tetragonal LaOF(001) grown on tetragonal CaHI(001) was studied in ML-r2SCAN+rVV10 (remark: this method failed a lab check), where its separation work equals 0.31 J/m^2. Within ML-r2SCAN+rVV10, half-Heusler VFeSb(110) grown on cubic SrCl₂(110), coincidence cell 2 (remark: this method failed a lab check) is found to have a separation work of 0.67 J/m^2. orthorhombic YGe(111) grown on B2 YAg(110) was studied in ML-r2SCAN+rVV10 (remark: this method failed a lab check), where its separation work equals 2.09 J/m^2. Within ML-r2SCAN+rVV10, fcc Al(100) grown on tetragonal InGaSb₂(100) [zincblende (110)] (remark: this method failed a lab check) is found to have a separation work of 0.95 J/m^2.